Values estimated by a neural network for materials that may not exist:

With ML-r2SCAN meta-GGA, we obtain for orthorhombic SnCa2Se3F2 [Pnma, No. 62] (at 300 K) a phonon thermal diffusivity of 0.54 mm²/s.
With ML-r2SCAN meta-GGA, we obtain for CaBiTaO6 [P-31c] an E_ZPE of 63.2 meV per atom.
With ML-r2SCAN+U, we obtain for orthorhombic MnCuSr2O4 [I2_12_12_1, No. 24] a spacing of the two lowest conduction bands in the spin channel of the CBM of 0.83 eV.
With ML-r2SCAN meta-GGA, we obtain for tetragonal Sr6Cu3As5Ir2 [P4/mmm, No. 123] a ratio of bulk modulus to shear modulus of 1.95.
Calculations on tetragonal Pt5WTi4 [P4/mmm, No. 123] with ML-r2SCAN meta-GGA yield a L* value of 81.2.
With ML-r2SCAN meta-GGA, we obtain for trigonal Cr5S6 [P-31c, No. 163] a C13 of 50 GPa.
Calculations on orthorhombic SnGa2In2La8 [Pbam, No. 55] with ML-r2SCAN meta-GGA yield an imaginary part of the interband dielectric function at 0.5 eV of 59.
Calculations on RbCdAu3(CN)6 [P312] with ML-r2SCAN meta-GGA yield an electron effective mass along the c axis of 0.67 mₑ.
With ML-r2SCAN meta-GGA, we obtain for hexagonal Al7Sc10Sr [P6_3/mcm, No. 193] a solar absorptance α_s (opaque) of 43.8 %.
Calculations on a tetragonal SrTiN2(001)/scheelite-type CaWO4(101) stack with ML-r2SCAN+rVV10 yield a dipole potential step across the interface of -0.60 eV.
With ML-r2SCAN+rVV10, we obtain for monoclinic ScAg6Ge24NiTe32 [Cm, No. 8] an energy gain of the FM state over the most stable alternative spin configuration of -3 meV per magnetic atom.
With ML-r2SCAN+rVV10, we obtain for TaS3 [P21/m] a shear-wave speed c_s of 2.34 km/s.
With ML-r2SCAN meta-GGA, we obtain for triclinic Sn2O5P [P-1, No. 2] a constant-volume specific heat capacity at 298 K of 0.404 kJ/(kg K).
With ML-r2SCAN meta-GGA, we obtain for trigonal In2Pd3LiAg2 [P3m1, No. 156] a reflectance at 650 nm of 75.8 %.
Calculations on tetragonal PdIn2AgSi [P4/nmm, No. 129] with ML-r2SCAN meta-GGA yield a product of resistivity and electron mean free path along the least favourable axis of 16.9 ×10⁻¹⁶ Ω m².
With ML-r2SCAN meta-GGA, we obtain for monoclinic AsTe2 [P2_1/c, No. 14] a phonon free energy at 1000 K of -529 meV per atom.
With ML-r2SCAN meta-GGA, we obtain for tetragonal IrPt4La2Si3 [P-4m2, No. 115] a charge-current spin polarization P_j of 7 %.
Calculations on orthorhombic GaSr2Ge3 [Fmmm, No. 69] with ML-r2SCAN meta-GGA yield a reflectance at the dip of 32.6 %.
With ML-r2SCAN meta-GGA, we obtain for Mg3CoCu2 [P4/mmm] a charge-current spin polarization P_j of 51 %.
With ML-r2SCAN meta-GGA, we obtain for Na3VS4 [P-421c] a Poisson's ratio (μ) of 0.333.
With ML-r2SCAN meta-GGA, we obtain for trigonal Y2C12Au7 [P-3, No. 147] an imaginary part of the interband dielectric function at 1.25 eV of 12.3.
With ML-r2SCAN+rVV10 and r2SCAN, we obtain for tetragonal MoAg2S4 [I-42m, No. 121] a ⟨ħω_LO⟩ of 38.0 meV.
Calculations on tetragonal V3YSr8O16 [P4/m, No. 83] with ML-r2SCAN+U shifted to the HSE06 gap yield a photon energy at which the direct absorption coefficient reaches 1 μm⁻¹ of 2.71 eV.
With ML-r2SCAN+U+rVV10, we obtain for monoclinic ReAuTeO6 [C2, No. 5] a zone-center wavenumber ν_LO of the highest longitudinal mode of 874 cm⁻¹.